Surrogate-model predictions

| crystal | space group | case | functional | remark | result |
|---|---|---|---|---|---|
| α-quartz SiO2 | - | complex of substitutional strontium on the silicon sublattice and a Zr_Si substitution | ML-predicted HSE06 | shallow levels aren't counted | transition level above valence band (0/-1) 2.94 eV |
| 4H-SiC | P63mc | Ga on the Si sublattice with Cl on the Si sublattice as its nearest neighbour | ML-estimated HSE06 | - | reaction energy gain for Cl_Si(+1) + Ga_Si(-1) → Cl_Si–Ga_Si(0) 0.73 eV |